Machine-learning estimates, not calculations

According to estimated HSE06 hybrid DFT, the Coᵢ–Re_Hf complex in HfO₂ (hafnium(IV) oxide) (Pca2₁, #29) has an association energy (positive = bound) for Re_Hf⁻¹ + Coᵢ⁰ ⇌ (Re_Hf–Coᵢ)⁻¹ of 0.92 eV.
According to ML-predicted HSE06 hybrid DFT, a defect pair of a vanadium interstitial defect and a N interstitial defect in Si (elemental silicon) has an association energy (positive = bound) for neutral defects of 2.41 eV.
According to ML-predicted HSE06 hybrid DFT, Mg on Al's site next to interstitial O in wurtzite AlN (P63mc) has an association energy (positive = bound) for Mg_Al⁰ + Oᵢ⁺¹ ⇌ (Mg_Al–Oᵢ)⁺¹ of 0.96 eV.
According to surrogate HSE06 hybrid DFT, the Ni–vacancy pair moving on the Al sublattice in θ-aluminum(III) oxide (-2 charge state) has a migration barrier of 2.73 eV.
According to surrogate HSE06 hybrid DFT, the V_C–P_Si complex in 4H-carborundum has an association energy (positive = bound) for P_Si⁺¹ + V_C⁰ ⇌ (P_Si–V_C)⁺¹ of 1.15 eV.
According to surrogate r2SCAN meta-GGA, C migration by the interstitial mechanism in GeO2 (P42/mnm) (rutile, charge 0) has a migration barrier of 1.53 eV.
According to ML-HSE06 hybrid DFT, the C_Ge–Al_Si complex in zinc blende Si₀.₅Ge₀.₅ (an ordered alloy) has an association energy (positive = bound) for EF at midgap of 0.49 eV.
At the ML-estimated HSE06 hybrid DFT level, the Beᵢ–Ba_Zr complex in monoclinic zirconium(IV) oxide (P2₁/c, #14) shows an association energy (positive = bound) for neutral defects of 6.58 eV.
According to estimated r2SCAN meta-GGA, As migration by the interstitial mechanism in InGaZnO4 (P2/m) (ordered crystalline, charge +1) has a migration barrier of 0.95 eV.
According to estimated HSE06 hybrid DFT, the Cl_O–As_Y complex in cubic yttrium sesquioxide (Ia-3, #206) has an association energy (positive = bound) for As_Y⁺² + Cl_O⁺¹ ⇌ (As_Y–Cl_O)⁺³ of 0.64 eV.
According to estimated HSE06 hybrid DFT, the Sr_La–P_La complex in hexagonal lanthanum sesquioxide (P-3m1, #164) (remark: shallow levels aren't counted) has a (−3/−4) CTL above the VBM of 4.92 eV.
According to ML-predicted HSE06 hybrid DFT, N on O's site next to Zn on Zr's site in ZrSiO4 (I41/amd) has an association energy (positive = bound) for N_O⁺¹ + Zn_Zr⁻² ⇌ (N_O–Zn_Zr)⁻¹ of 1.39 eV.